Q: What does ML-r²SCAN+rVV10 give for a (01-2)-oriented surface of triclinic IrP3O9 (#2)?
A: The ionization potential (IP) is 6.8 eV.

Task: estimate the ML-r²SCAN+rVV10 result for a (10-10)-oriented surface of hexagonal RbMnGaRuO6 (#173).
Answer: ionization potential (IP) 4.2 eV

Task: estimate the ML-DFT-r2SCAN result for a (100)-oriented surface of cubic MgSiF6 (#225).
Answer: ionization potential (IP) 10.0 eV

Task: estimate the ML-DFT-r2SCAN result for a (110)-oriented surface of orthorhombic TaNp2N5 (#63).
Answer: ionization potential (IP) 4.5 eV

Task: estimate the ML-DFT-r2SCAN result for a (001)-oriented surface of monoclinic Sn2GeO4 (#7).
Answer: ionization potential (IP) 5.2 eV

Task: estimate the ML-r²SCAN+rVV10 result for a (0001)-oriented surface of trigonal Li2ZnS2 (#156).
Answer: ionization potential (IP) 4.7 eV

Task: estimate the ML-DFT-r2SCAN result for the (112) surface of Mn2SeO (P-4m2).
Answer: ionization potential (IP) 5.1 eV

Q: What does ML-DFT-r2SCAN give for a (11-20)-oriented surface of rhombohedral TlAcO3 (#161)?
A: The ionization potential (IP) is 5.7 eV.

Q: What does ML-DFT-r2SCAN give for a (110)-oriented surface of tetragonal Mg3RuO5 (#76)?
A: The ionization potential (IP) is 4.0 eV.

Task: estimate the ML-DFT-r2SCAN result for a (010)-oriented surface of orthorhombic InAl2P3 (#36).
Answer: ionization potential (IP) 5.8 eV

Q: What does ML-r²SCAN+rVV10 give for the (11-20) surface of TlHfReN4 (P63)?
A: The ionization potential (IP) is 5.4 eV.

Q: What does ML-DFT-r2SCAN give for a (010)-oriented surface of monoclinic Ba2BeCd3O6 (#8)?
A: The ionization potential (IP) is 4.7 eV.

Task: estimate the ML-DFT-r2SCAN result for a (011)-oriented surface of orthorhombic RaY2ZnO5 (#62).
Answer: ionization potential (IP) 4.5 eV

Task: estimate the ML-DFT-r2SCAN result for a (112)-oriented surface of tetragonal AlHfNbN4 (#91).
Answer: ionization potential (IP) 5.1 eV

Task: estimate the ML-r²SCAN+rVV10 result for a (201)-oriented surface of monoclinic LiTl3Se2 (#12).
Answer: ionization potential (IP) 4.1 eV

Task: estimate the ML-r²SCAN+rVV10 result for the (100) surface of HoEr3Th2Te2O8 (I41md) (remark: 4f levels left out).
Answer: ionization potential (IP) 4.1 eV

Task: estimate the ML-r²SCAN+rVV10 result for a (0001)-oriented surface of rhombohedral NaNdTe2 (#166) (remark: 4f levels left out).
Answer: ionization potential (IP) 3.7 eV

Q: What does ML-DFT-r2SCAN give for a (100)-oriented surface of monoclinic Ge2B2S7 (#14)?
A: The ionization potential (IP) is 6.5 eV.

Q: What does ML-DFT-r2SCAN give for a (110)-oriented surface of orthorhombic Cu3VBr2Te2 (#35)?
A: The ionization potential (IP) is 4.7 eV.

Q: What does ML-DFT-r2SCAN give for a (100)-oriented surface of cubic PbHfO3 (#221)?
A: The ionization potential (IP) is 5.5 eV.

Task: estimate the ML-DFT-r2SCAN result for a (103)-oriented surface of tetragonal Cs2CrH5 (#123).
Answer: ionization potential (IP) 3.3 eV

Q: What does ML-r²SCAN+rVV10 give for the (101) surface of C9H15NO (P21)?
A: The ionization potential (IP) is 5.4 eV.

Q: What does ML-r²SCAN+rVV10 give for a (010)-oriented surface of monoclinic BaAg6Te4 (#8)?
A: The ionization potential (IP) is 5.0 eV.

Task: estimate the ML-DFT-r2SCAN result for the (100) surface of MgGa2SiO6 (Cmcm).
Answer: ionization potential (IP) 7.3 eV